A fitted model's guesses for possibly hypothetical materials:

compound	symmetry	case	functional	result
SrGeIrO6	P312	at 300 K	ML-r²SCAN	monoisotopic lattice thermal conductivity 6.7 W m-1 K-1
AlSi3HN2O5	P-1	temperature: 300	ML-r²SCAN	mean κ_lat at 300 K with no phonon–isotope scattering (r2SCAN phonon BTE) 14.7 W m-1 K-1
LiTiCrRuO8	Cmc2_1	-	ML-r²SCAN	mean κ_lat at 300 K with no phonon–isotope scattering (r2SCAN phonon BTE) 3.8 W m-1 K-1
Sr2SbN3	Cmc21	at 300 K	ML-r²SCAN	monoisotopic lattice thermal conductivity 5.2 W m-1 K-1
ordered Ba0.5Sr0.5ZnO2	Pna2_1	temperature: 300	ML-r²SCAN	mean κ_lat at 300 K with no phonon–isotope scattering (r2SCAN phonon BTE) 1.62 W m-1 K-1
AlTl2Cd2H12Ir	P-1	-	ML-r²SCAN	mean κ_lat at 300 K with no phonon–isotope scattering (r2SCAN phonon BTE) 0.84 W m-1 K-1
LaMgGa4SbPbO13	P-1	-	ML-r²SCAN	mean κ_lat at 300 K with no phonon–isotope scattering (r2SCAN phonon BTE) 3.9 W m-1 K-1
Na4PuO4	I4/m	temperature: 300 K	ML-r²SCAN	monoisotopic lattice thermal conductivity 5.2 W m-1 K-1
CuHg2GaS4	I-4	-	ML-r²SCAN	mean κ_lat at 300 K with no phonon–isotope scattering (r2SCAN phonon BTE) 0.93 W m-1 K-1
DyB5O8(OH)2	C2	at 300 K	ML-r²SCAN	monoisotopic lattice thermal conductivity 7.7 W m-1 K-1
Tb4Ti3O12	P1	temperature: 300 K	ML-r²SCAN	monoisotopic lattice thermal conductivity 3.4 W m-1 K-1
Ba2SrWO6	P2_1/c	temperature: 300 K	ML-r²SCAN	monoisotopic lattice thermal conductivity 1.27 W m-1 K-1